These calculated values have been blurred a little, so none is exact

We ran approximate HSE06 on the O_i-O_i pair in o-HfO2 (space group Pca21) (remark: O_i–O_i(-4) may not be converged) and found that its -2/-4 level relative to the VBM is 2.47 eV.
When As on the Si sublattice next to the N interstitial in 4H-SiC is calculated with approximate HSE06, the ε(+1/0) above the valence band maximum is 1.34 eV.
When Be on Ga's site next to Zr on Ga's site in β-Ga2O3 is calculated with approximate HSE06, the energy gain upon Be_Ga(-1) + Zr_Ga(+1) → Be_Ga–Zr_Ga(0) is 1.19 eV.
When Al_int^+1 in BN (zinc-blende) is calculated with approximate r2SCAN (remark: At the highest saddle the closed shell isn't the lowest electronic state), the energy barrier for diffusion (excluding formation) (in all three dimensions) is 3.41 eV.
When a single O vacancy in the first coordination shell of N on the O sublattice in HfZrO4 (space group Pc) (an ordered alloy) is calculated with approximate HSE06 (remark: a level of N_O–v_O may be missing), the binding energy (attraction positive) for N_O(-1) + v_O(-2) → N_O–v_O(-3) is -0.05 eV.